Calculated results with some random noise added

{"compound": "monoclinic HfO2", "space_group": "P21/c", "system": "substitutional Al on the Hf site as a nearest neighbour of one Y atom in place of a host Hf atom", "method": "approximate HSE06", "remark": "the host may rearrange around Al_Hf–Y_Hf(0)", "depth of the 0/-2 level below the CBM [eV]": 4.22}
{"compound": "Si3N4", "space_group": "P63/m", "system": "In migration by the interstitial mechanism, β-phase, charge +1", "method": "approximate r2SCAN", "kinetic barrier to long-range diffusion (along [0 0 1]) [eV]": 0.08}
{"compound": "4H-SiC", "system": "B_C-Ga_Si complex", "method": "approximate HSE06", "complex binding energy for total charge -2 [eV]": -0.73}
{"compound": "diamond cubic Si", "system": "single In atom replacing Si adjacent to the Ga-on-Si substitution", "method": "approximate HSE06", "thermodynamic -1/-2 level above the valence band [eV]": 1.06}
{"compound": "Y2O3", "space_group": "Ia-3", "system": "interstitial Sb atom [-1], bixbyite", "method": "approximate HSE06", "energy barrier for diffusion (excluding formation) (in all three dimensions) [eV]": 1.85}
{"compound": "HfZrO4", "space_group": "Pc", "system": "Sr on the Hf site paired with Ta substituting for Hf, an ordered alloy", "method": "approximate HSE06", "energy gain upon Sr_Hf(-2) + Ta_Hf(0) → Sr_Hf–Ta_Hf(-2) [eV]": 0.6}
{"compound": "cubic BAs", "space_group": "F-43m", "system": "arsenic in place of one boron atom paired with interstitial hydrogen", "method": "approximate HSE06", "binding energy (positive if they attract) (As_B(+1) + H_i(-1) → As_B–H_i(0)) [eV]": 1.01}
{"compound": "α-quartz SiO2", "space_group": "P3221", "system": "nearest-neighbor pair of substitutional S on the O sublattice and Ga at a Si site", "method": "approximate HSE06", "transition level above valence band (+2/+1) [eV]": 1.53}
{"compound": "zircon (ZrSiO4)", "system": "substitutional P on the Si sublattice beside P on the Si site", "method": "approximate HSE06", "binding energy in the neutral charge state [eV]": 1.11}
{"compound": "beta-Ga2O3", "system": "one Li atom in an interstitial position next to C at a site normally held by O", "method": "approximate HSE06", "complex binding energy with E_F at mid-gap [eV]": -0.18}
{"compound": "crystalline InGaZnO4, with Ga and Zn ordered in rows", "system": "Ga replacing a Zn atom paired with W substituting for In", "method": "approximate HSE06", "remark": "Ga_Zn–W_In(+4) may not be converged; W_In(+3) may not be converged", "binding energy with the Fermi level at the valence band's top [eV]": -0.86}
{"compound": "GaN", "space_group": "P63mc", "system": "Co interstitial in the +1 charge state, wurtzite, unpaired electrons: 2", "method": "approximate HSE06", "hopping barrier for long-range diffusion (within the (0 0 1) plane) [eV]": 1.35}
{"compound": "monoclinic ZrO2", "system": "vacant O site as a nearest neighbour of a single Y atom replacing Zr", "method": "approximate HSE06", "defect-pair binding energy for Y_Zr(-1) + v_O(+1) → Y_Zr–v_O(0) [eV]": 0.69}
{"compound": "hexagonal La2O3", "system": "complex of one Sr atom in place of a host La atom and Hf occupying one La site at nearest-neighbour separation", "method": "approximate HSE06", "association energy for Hf_La(+1) + Sr_La(0) → Hf_La–Sr_La(+1) [eV]": 0.81}
{"compound": "wurtzite AlN", "system": "Mg occupying one Al site and Ca substituting for Al on neighbouring sites", "method": "approximate HSE06", "E(0/-1) − E_VBM [eV]": 1.3}
{"compound": "α-Al2O3", "system": "V_Al defect paired with a single Zn atom replacing Al at nearest-neighbour distance", "method": "approximate HSE06", "remark": "Zn_Al–v_Al(-4) may not be converged; Zn_Al–v_Al can rearrange into a lower defect; v_Al can rearrange into a lower defect", "binding energy when E_F lies at the conduction band's bottom [eV]": -0.93}
{"compound": "wurtzite ZnO", "system": "nitrogen atom occupying an oxygen site beside silver replacing a zinc atom", "method": "approximate HSE06", "binding energy with pair and constituents neutral [eV]": 0.68}
{"compound": "diamond", "system": "C monovacancy next to S substituting for C", "method": "approximate HSE06", "fixed-charge binding energy for S_C(0) + v_C(-1) → S_C–v_C(-1) [eV]": 9.91}